Estimated by a model fitted to DFT

We ran estimated r²SCAN+rVV10 on a barium bismuthate (10-1) (C2/m)/lanthanum yttrium oxide (100) (Pnma) stack and found that its work of separation W_sep is 1.69 J/m².

When a holmium monosulfide (100) (Fm-3m)/silicon(111) (Fd-3m) stack is calculated with estimated r²SCAN+rVV10 (remark: this method failed a lab check: work of separation), the work of separation W_sep is 1.64 J/m².